Surrogate-model predictions

When a Nb_C substitution beside germanium on the carbon site in C (Fd-3m) is calculated with ML-predicted HSE06 (remark: shallow levels aren't counted), the 0/-1 transition level relative to the CBM (downward) is 1.05 eV.
When a H_i interstitial beside potassium at a lanthanum site in hexagonal La2O3 is calculated with ML-predicted HSE06 (remark: shallow levels aren't counted), the +1/-1 transition level relative to the CBM (downward) is 4.3 eV.
When Si substituting for Zr in the first coordination shell of the Al-on-Zr substitution in monoclinic ZrO2 is calculated with surrogate HSE06 (remark: shallow levels aren't counted), the charge transition level (0/-1) below the conduction band minimum is 4.2 eV.
When As on N's site next to a vacancy of Si in β-Si3N4 (P63/m) is calculated with ML-estimated HSE06 (remark: shallow levels aren't counted), the depth of the 0/-1 level below the CBM is 3.26 eV.